| Compound | Space group | Theory | Electronic contribution to the dielectric constant |
|---|---|---|---|
| Ge1 O5 Si1 Zn1 | R-3 | ML-r²SCAN+U | 3.33 |